A fitted model's guesses for real and hypothetical materials

Task: estimate the ML-HSE06 with spin-orbit coupling where it matters, over all directions result for Sn12Ti3PdO32 (Fmmm).
Answer: mean electron mass 1.54 m_e

Task: estimate the ML-r2SCAN+rVV10 result for Cs2SiTe2S (C2/m).
Answer: mean electron mass 1.16 m_e

Q: What does ML-DFT (r2SCAN) give for GaP3O9 (gallium metaphosphate) (P21/c)?
A: The mean electron mass is 0.55 m_e.

Task: estimate the ML-DFT (r2SCAN) result for TiMgCu2Se4 (I-42m).
Answer: mean electron mass 1.29 m_e

Q: What does ML-r2SCAN+rVV10 give for DyCsS2 (R-3m)?
A: The mean electron mass is 0.48 m_e.

Q: What does ML-r2SCAN+U give for CaAl2O4 (calcium monoaluminate) (Fd-3m)?
A: The mean electron mass is 0.41 m_e.

Q: What does ML-DFT (r2SCAN) give for In2PbK2O6 (P21)?
A: The mean electron mass is 0.39 m_e.

Q: What does ML-r2SCAN+rVV10 give for LiSr6HBr7Cl7 (P-1)?
A: The mean electron mass is 0.69 m_e.